Cd<sub>6</sub>Ti<sub>7</sub>Os(BO<sub>3</sub>)<sub>14</sub> [R-3]; ML-r2SCAN; bulk modulus 166 GPa
Nb<sub>2</sub>CdSiS<sub>4</sub> [I-42m]; ML-r2SCAN+rVV10; α<sub>V</sub>/3 at room temperature 7.1 ppm/°C
Fe<sub>7</sub>Cu<sub>4</sub>Si<sub>3</sub> [Cmmm]; ML-r2SCAN; free-carrier plasma frequency 4.02 eV
scandium(0001) in contact with rock salt-structured titanium carbide (001); ML-r2SCAN+rVV10 (remark: this method failed a lab check); separation work 3.25 J m-2
RuSb deposited on silicon(111); ML-r2SCAN with HSE06 band edges (remark: this method failed a lab check); electron barrier height 0.48 eV
Ta<sub>2</sub>RhGe<sub>2</sub> [C2/m], (11-2) surface; ML-r2SCAN; E<sub>vac</sub> − E<sub>F</sub> 4.60 eV
MgTiTa<sub>2</sub>O<sub>8</sub> [Cmmm], (100) surface; ML-r2SCAN; E<sub>vac</sub> − E<sub>VBM</sub> 7.86 eV
amorphous Ag<sub>23</sub>Al<sub>65</sub>Se<sub>12</sub>; ML-r2SCAN+rVV10 (remark: a learned potential made the glass); elastic modulus 76 GPa
PrPtGa [Pnma]; ML-r2SCAN; formation energy per atom -1.10 eV/atom
hexagonal aluminum nitride (10-10) covered by rhombohedral rhodium trifluoride (10-14), fit 2; ML-r2SCAN+rVV10 (remark: this method failed a lab check); ideal work of separation (W<sub>sep</sub>) 3.18 J m-2
GdSiSbO<sub>6</sub> [P312]; ML-r2SCAN; electron effective mass 0.64 mₑ
Ta<sub>3</sub>AlBe [Cmcm], (010) surface; ML-r2SCAN; E<sub>vac</sub> − E<sub>F</sub> 4.53 eV
Gd3LuPa4O16 [P-4m2], neutral O vacancy, O-rich; ML-r2SCAN; formation energy 5.55 eV
Ba<sub>2</sub>SnSe<sub>3</sub>F<sub>2</sub> [Pnma]; ML-HSE06; predicted E<sub>g</sub> 2.74 eV
Ga<sub>15</sub>AlN<sub>16</sub> [Im-3m]; ML-r2SCAN (remark: without LO-TO splitting); maximum zone-center phonon frequency (no LO-TO splitting) 604 1/cm
P63/mmc Lu(10-10) on Fm-3m RbF(100); ML-r2SCAN+rVV10 (remark: this method failed a lab check); ideal work of separation (W<sub>sep</sub>) 0.72 J m-2